Compound & Method & Remark & E$_c$ − E$_F$ at the interface [eV] \\
\hline
molybdenum diselenide monolayer/chromium(110) & ML-r2SCAN+rVV10 with HSE06 band edges & this method failed a lab check & 0.8 \\
tungsten disulfide monolayer/copper(110) & ML-r2SCAN+rVV10 with HSE06 band edges & this method failed a lab check & 0.6 \\
phosphorene monolayer/Nb$_2$CS$_2$ & ML-r2SCAN+rVV10 with HSE06 band edges & this method failed a lab check & 1.3 \\
monolayer h-BN on Ti2CCl2 & ML-r2SCAN+rVV10 with HSE06 band edges & this method failed a lab check & 3.7 \\
zirconium diselenide monolayer/CuZn(110) & ML-r2SCAN+rVV10 with HSE06 band edges & this method failed a lab check & 0.2 \\
platinum ditelluride monolayer/indium(101) & ML-r2SCAN+rVV10 with HSE06 band edges & this method failed a lab check & 0.6 \\
platinum diselenide monolayer/osmium(10$\bar{1}$0) & ML-r2SCAN+rVV10 with HSE06 band edges & this method failed a lab check & 1.3 \\
hafnium diselenide monolayer/cobalt disilicide (110) & ML-r2SCAN+rVV10 with HSE06 band edges & this method failed a lab check & 0.3 \\
gallium telluride monolayer/ruthenium aluminide (110) & ML-r2SCAN+rVV10 with HSE06 band edges & this method failed a lab check & 0.8 \\
tungsten disulfide monolayer/titanium nitride (110) & ML-r2SCAN+rVV10 with HSE06 band edges & this method failed a lab check & 0.3 \\
monolayer WSSe (Se side down) on Mo(111) & ML-r2SCAN+rVV10 with HSE06 band edges & this method failed a lab check & 0.8 \\
hafnium disulfide monolayer/thallium(10$\bar{1}$0) & ML-r2SCAN+rVV10 with HSE06 band edges & this method failed a lab check & 0.2 \\